Machine-learning estimates, not calculations

Crystal & Method & Remark & Work of separation [J/m²] \\
\hline
Fd-3m ZnAl2O4(110) with a F-43m GaAs(110) overlayer & estimated r2SCAN+rVV10 & - & 1.21 \\
Fm-3m Cu(111) with a P21212 Pd7Se4(010) overlayer & estimated r2SCAN+rVV10 & - & 2.44 \\
Pd(111) on a HfGeO4(112) (scheelite type) substrate & estimated r2SCAN+rVV10 & this method failed a lab check: a work of adhesion's change between two substrates & 1.6 \\
I4/mmm In(110) on P213 RhSi(100) & estimated r2SCAN+rVV10 & - & 1.78 \\
P-62m CaAgP(10-10) with a P4/mbm YB4(100) overlayer & estimated r2SCAN+rVV10 & this method failed a lab check: work of separation & 3.31 \\
I4/mcm Fe2B(001) with a Pm-3m FeNi3(100) overlayer & estimated r2SCAN+rVV10 & - & 5.66 \\
Be(0001) on a C-terminated WC(0001) (tungsten carbide type) substrate & estimated r2SCAN+rVV10 & this method has passed no lab check, and failed one on pairs that react & 6.05 \\
Pb(001) on an YF3(111) (β-YF3 type) substrate & estimated r2SCAN+rVV10 & this method failed a lab check: a work of adhesion's change between two substrates & 0.31 \\
P-3m1 PtSe2(0001) with a Pnma Ir2Si(001) overlayer & estimated r2SCAN+rVV10 & - & 1.2 \\
Ag(001) on an In2O3(11−20) (corundum structure) substrate & estimated r2SCAN+rVV10 & this method failed a lab check: a work of adhesion's change between two substrates & 1.12 \\
P-3m1 MgBe2N2(0001) with a Fd-3m Si(111) overlayer & estimated r2SCAN+rVV10 & - & 0.89 \\
Fm-3m Yb(111) with a P63mc Ru7B3(0001) overlayer & estimated r2SCAN+rVV10 & - & 3.71 \\